Machine-learning estimates, not calculations

surrogate DFT-HSE06 gives Si on O's site next to interstitial Li in cubic Y2O3 (space group Ia-3) (remark: shallow levels aren't counted) a (0/-) CTL above the VBM of 3.49 eV.